At the ML-DFT (r2SCAN) level, Ga8Pd2Pt (C2/m, no. 12) shows a lowest plasmon excitation energy of 15 eV.

At the ML-DFT (r2SCAN) level, Ge3Ir4La2Zn (P-4m2, no. 115) shows a lowest plasmon excitation energy of 15 eV.

According to ML-DFT (r2SCAN), Zr5Pt3 (P4/mmm) has a lowest plasmon excitation energy of 13 eV.

At the ML-DFT (r2SCAN) level, La5Pt4Tl (Immm, no. 71) shows a lowest plasmon excitation energy of 11 eV.

According to ML-DFT (r2SCAN), MoNi9Sb2 (P4/mmm, no. 123) has a lowest plasmon excitation energy of 17 eV.

At the ML-DFT (r2SCAN) level, BiGaNd6 (P-6, no. 174) shows a lowest plasmon excitation energy of 12 eV.

At the ML-DFT (r2SCAN) level, Sr2Ir4InFe3 (P-4m2) shows a lowest plasmon excitation energy of 13 eV.

According to ML-DFT (r2SCAN), As2CuNiSr (P4/nmm, no. 129) has a lowest plasmon excitation energy of 16 eV.

According to ML-DFT (r2SCAN), YCo3In2 (C2/m) has a lowest plasmon excitation energy of 13 eV.

At the ML-DFT (r2SCAN) level, Ir5NbTi6 (Cmmm, no. 65) shows a lowest plasmon excitation energy of 12 eV.

According to ML-DFT (r2SCAN), Ca2AuSi3 (Fmmm) has a lowest plasmon excitation energy of 14 eV.

At the ML-DFT (r2SCAN) level, BiLaLuO2 (I4mm, no. 107) shows a lowest plasmon excitation energy of 2 eV.

At the ML-DFT (r2SCAN) level, Ir6MgPt6SiV2 (Pm, no. 6) shows a lowest plasmon excitation energy of 21 eV.

At the ML-DFT (r2SCAN) level, AuGaGe2Sr2 (Fmmm, no. 69) shows a lowest plasmon excitation energy of 12 eV.

According to ML-DFT (r2SCAN), CaFe3Mg6Sr2 (P4/nmm, no. 129) has a lowest plasmon excitation energy of 10 eV.

According to ML-DFT (r2SCAN), RhPd15B8 (Cm) has a lowest plasmon excitation energy of 18 eV.

According to ML-DFT (r2SCAN), Rh2SiY2 (C2/c, no. 15) has a lowest plasmon excitation energy of 14 eV.

At the ML-DFT (r2SCAN) level, Y2IrZn6 (P-3m1) shows a lowest plasmon excitation energy of 14 eV.

At the ML-DFT (r2SCAN) level, TaTi7Nb7Cu14B28 (P4mm) shows a lowest plasmon excitation energy of 21 eV.

According to ML-DFT (r2SCAN), Ba2Ga4Gd3Ir3Ni2 (P4/nmm, no. 129) has a lowest plasmon excitation energy of 12 eV.

At the ML-DFT (r2SCAN) level, CN2Sc6 (P-31m, no. 162) shows a lowest plasmon excitation energy of 13 eV.

According to ML-DFT (r2SCAN), Ge5AlSb (P4/mmm) has a lowest plasmon excitation energy of 16 eV.

At the ML-DFT (r2SCAN) level, MnPd14Sn (Pm-3m) shows a lowest plasmon excitation energy of 13 eV.

At the ML-DFT (r2SCAN) level, Pd2AgAu9 (P4/mmm) shows a lowest plasmon excitation energy of 23 eV.